Surrogate-model predictions

With surrogate r2SCAN+rVV10, we obtain for F4̄3m AlSb(111)A covered by Pa3̄ RuTe₂(111) a W_sep of 1.6 J m-2.
With surrogate r2SCAN+rVV10, we obtain for Cmcm TaB(111) on Pna21 BeSiN2(100) (remark: this method failed a lab check: work of separation) a W_sep of 2.6 J m-2.
With surrogate r2SCAN+rVV10, we obtain for I4/mmm NbGa₃(001) covered by Fm3̄m Rh(111) a W_sep of 4.5 J m-2.
Calculations on Fm3̄m Au(110) covered by Cmcm ScSi(111) with surrogate r2SCAN+rVV10 yield a W_sep of 2.5 J m-2.
With surrogate r2SCAN+rVV10, we obtain for F4̄3m BeSe(110) covered by F4̄3m SiC(110) a W_sep of 1.6 J m-2.
Calculations on Fm-3m Ag(100) on C2/m Nb6C5(11-1) with surrogate r2SCAN+rVV10 yield a W_sep of 2.4 J m-2.
With surrogate r2SCAN+rVV10, we obtain for R3̄m CuInO₂(011̄2) covered by P3̄m1 Ta₂C(011̄1) (remark: this method failed a lab check: work of separation) a W_sep of 2.4 J m-2.
Calculations on Cmcm ZrTe₅(010) covered by Pm3̄m HoRh(111) with surrogate r2SCAN+rVV10 yield a W_sep of 1.9 J m-2.
Calculations on Pnma Ca₂GeO₄(010) covered by I4/mmm K₂HgO₂(001) with surrogate r2SCAN+rVV10 yield a W_sep of 0.8 J m-2.
Calculations on P2/c MgWO₄(110) covered by R3̄c InF₃(101̄4) with surrogate r2SCAN+rVV10 yield a W_sep of 2 J m-2.
With surrogate r2SCAN+rVV10, we obtain for Cu(001) on RhSi(110) (FeSi structure) (remark: this method has passed no lab check, and failed one on pairs that react) a W_sep of 2.9 J m-2.
Calculations on I4/mmm Sr₄P₂O(101) covered by P6₃/mmc Co(0001) with surrogate r2SCAN+rVV10 (remark: this method failed a lab check: work of separation) yield a W_sep of 1.7 J m-2.
Calculations on P4/nmm NdOCl(001) covered by P4/nmm BaZrN₂(001) with surrogate r2SCAN+rVV10 yield a W_sep of 0.5 J m-2.
Calculations on F4̄3m NbRuSb(100) covered by Fm3̄m CaTe(100) with surrogate r2SCAN+rVV10 yield a W_sep of 1.4 J m-2.
Calculations on I4/mcm Ir₃Si(101) covered by Pm3̄m TiIr₃(110) with surrogate r2SCAN+rVV10 yield a W_sep of 4.9 J m-2.
Calculations on F4̄3m SiC(100) covered by P3̄m1 BaMg₂P₂(0001) with surrogate r2SCAN+rVV10 yield a W_sep of 2.4 J m-2.
With surrogate r2SCAN+rVV10, we obtain for Pm-3m PrMg(100) on P4/mmm MnPt(101) a W_sep of 2.8 J m-2.
With surrogate r2SCAN+rVV10, we obtain for I4̄2d SiO₂(100) covered by R3̄c IrF₃(101̄4) a W_sep of 3.4 J m-2.
With surrogate r2SCAN+rVV10, we obtain for Pnma ZrGe(110) covered by P6₃/mmc Mg(101̄0) a W_sep of 1.6 J m-2.
With surrogate r2SCAN+rVV10, we obtain for Pm-3m TiIr3(111) on P63/mmc Mg(0001) a W_sep of 3.2 J m-2.
With surrogate r2SCAN+rVV10, we obtain for P2₁/c La₂SiO₅(100) covered by P6₃mc InN(101̄0) a W_sep of 1.2 J m-2.
Calculations on F4̄3m CdS(110) covered by P2/c InNbO₄(110) with surrogate r2SCAN+rVV10 yield a W_sep of 0.6 J m-2.
Calculations on Pm3̄m Ti₃AlC(110) covered by I4/mcm Ta₂Si(101) with surrogate r2SCAN+rVV10 yield a W_sep of 5 J m-2.
With surrogate r2SCAN+rVV10, we obtain for Fm3̄m La(111) covered by Pm3̄m RuAl(111) a W_sep of 4.4 J m-2.